Surrogate-model predictions

P63/mcm Hf5Ge3(0001) on Fm-3m PtIn2(111); ML-predicted r²SCAN+rVV10; interface separation energy 3.1 J/m^2
Fd-3m LiZn(111) on R-3c Ga2O3(0001); ML-predicted r²SCAN+rVV10 (remark: this method failed a lab check: work of separation); interface separation energy 2.1 J/m^2
I4/mmm TiAl3(112) on Pmc21 AlInN2(010) [wurtzite (10-10)]; ML-predicted r²SCAN+rVV10 (remark: this method failed a lab check: work of separation); interface separation energy 2.3 J/m^2
film of monoclinic Sr2B2O5(001) on rhombohedral BiAlO3(11-20); ML-predicted r²SCAN+rVV10; interface separation energy 1.4 J/m^2